Approximate values from a learned model (not simulated directly):

| Formula | Symmetry | System | Theory | Remark | Result |
|---|---|---|---|---|---|
| amorphous Si88P12 oxynitride with 67% N | - | - | ML-r²SCAN+rVV10 | a learned potential made the glass | density 2.89 g/cm³ |
| Zn3TeSe2 | Cc | S on Te's site, in the growth that favours it most | ML-r²SCAN+rVV10 with HSE06 band edges | further charges may be stable | formation energy with Fermi level in mid gap 0.17 eV |
| MoB on top of 4H-SiC(0001) | - | - | ML-r²SCAN with HSE06 band edges | this method failed a lab check | electron barrier 1.26 eV |
| Rb₂Pu₂BeHCl₁₃ | C2/m | - | ML-r²SCAN+rVV10 | - | hole mass 10.8 m_e |
| CoAl2Se4 | I-4 | - | ML-DD-r²SCANH with spin-orbit coupling | - | predicted band gap 2.96 eV |
| C15H7N3S2 | P21/m | - | ML-r²SCAN | without LO-TO splitting | highest zone-center phonon 3170 cm⁻¹ |
| K(110) on WSi2(001) (molybdenum disilicide structure) | - | - | ML-r²SCAN+rVV10 | this method failed a lab check | work of separation 1.21 J/m² |
| amorphous Bi25Si12Te34As29 | - | - | ML-r²SCAN with HSE06's shift | a learned potential made the glass; this method failed a lab check | predicted Tauc gap 0.82 eV |
| CdCr on amorphous Al2O3 | - | - | ML-r²SCAN | a learned potential made the glass | unrelaxed work of separation 0.57 J/m² |
| MoZnCa₂O₆ | R3 | - | ML-r²SCAN | - | mean lattice thermal conductivity with one isotope of each element at 300 K by the Boltzmann equation in r2SCAN 2.53 W/(m K) |
| Pb3O2Se | Cmcm | interstitial O, in the growth that favours it most | ML-r²SCAN with HSE06 band edges | further charges may be stable | formation energy with Fermi level in mid gap 0.89 eV |
| C22H38F6MnN8O4Pt | P-1 | - | ML-r²SCAN+rVV10 | - | hole mass 30.8 m_e |
| 1L-MoSe₂ supported on Cd(0001) | - | - | ML-r²SCAN+rVV10 with HSE06 band edges | this method failed a lab check | electron barrier 0.38 eV |
| BaCuScSeS₂ | Cmcm | (1 3 0) surface, from the bulk band edges | ML-HSE | - | ionization energy 4.30 eV |
| largely disordered CaCd on amorphous ZrO2 with 4.5 O/nm² between them | - | - | ML-r²SCAN | a learned potential made the glass; this method failed a lab check | effective work function 3.57 eV |
| a-ZrO₂ with a crystalline HfNbC₂ overlayer, with 2 O/nm² at the interface | - | - | ML-r²SCAN | a learned potential made the glass | unrelaxed work of separation 4.02 J/m² |